Machine-learning estimates, not calculations

| Formula | System | Functional | Remark | Acceptor level (1−/0) below E_c [eV] |
|---|---|---|---|---|
| corundum (Al2O3) | Sr–Hf complex (SrAl–HfAl) | ML-predicted HSE06 hybrid DFT | shallow levels aren't counted | 0.91 |